Q: What does ML-r2SCAN meta-GGA give for monoclinic CCo12InZr4 in P2/m, monoclinic?
A: The elastic shear modulus is 69 GPa.

Task: estimate the ML-r²SCAN+rVV10 result for monoclinic BaGeLi2S3Te in Cm, monoclinic.
Answer: elastic shear modulus 19.0 GPa

Q: What does ML-r2SCAN meta-GGA give for tetragonal AgInMg14 in P4/mmm, tetragonal?
A: The elastic shear modulus is 19.8 GPa.

Q: What does ML-r²SCAN+rVV10 give for monoclinic Ag2MnSe2 in C2/m, monoclinic?
A: The elastic shear modulus is 15.5 GPa.

Q: What does ML-r2SCAN meta-GGA give for BaNb8Al32Rh3 in P4/mmm?
A: The elastic shear modulus is 84 GPa.

Task: estimate the ML-r2SCAN meta-GGA result for tetragonal As4BSc3 in I-42m, tetragonal.
Answer: elastic shear modulus 26.9 GPa

Task: estimate the ML-r2SCAN meta-GGA result for V2WPt8 in C2/m.
Answer: elastic shear modulus 112 GPa

Task: estimate the ML-r²SCAN+rVV10 result for Na2SrB2Te4 in Immm.
Answer: elastic shear modulus 9.0 GPa